Values estimated by a neural network for real and hypothetical materials (not simulated directly).

With ML-DFT-r2SCAN, we obtain for Fe2 S8 Sn1 Zn3 (Pc) a shear modulus μ of 23.3 GPa.